Surrogate-model predictions

At the ML-estimated r2SCAN+rVV10 level, CsCl-type PrCd (100) on orthorhombic BaB<sub>2</sub>Se<sub>6</sub> (001) (remark: this method failed a lab check: work of separation) shows a work of separation of 2.84 J m-2.
At the ML-estimated r2SCAN+rVV10 level, orthorhombic Nb<sub>2</sub>C (100) on fergusonite GdNbO<sub>4</sub> (110) (remark: this method failed a lab check: work of separation) shows a work of separation of 2.03 J m-2.
According to ML-estimated r2SCAN+rVV10, Pm-3m TbMg(110) on P63/mmc Mo2GaC(10-10) has a work of separation of 2.2 J m-2.
At the ML-estimated r2SCAN+rVV10 level, CsCl-type SmRh (100) on tetragonal HfO<sub>2</sub> (001) (remark: this method failed a lab check: work of separation) shows a work of separation of 2.35 J m-2.
At the ML-estimated r2SCAN+rVV10 level, zircon-type CaCrO<sub>4</sub> (101) on cubic MgS (100) shows a work of separation of 0.59 J m-2.
At the ML-estimated r2SCAN+rVV10 level, P4/mmm BaNb4O6(001) on R-3m Ba2NF(10-14) (remark: this method failed a lab check: work of separation) shows a work of separation of 2.4 J m-2.
At the ML-estimated r2SCAN+rVV10 level, Ga (010)/K2NiF4-type Sr<sub>2</sub>TiO<sub>4</sub> (001) (remark: this method failed a lab check: a work of adhesion's change between two substrates) shows a work of separation of 0.82 J m-2.
According to ML-estimated r2SCAN+rVV10, hexagonal Mg (10-11) on tetragonal TaAs (001) has a work of separation of 2.85 J m-2.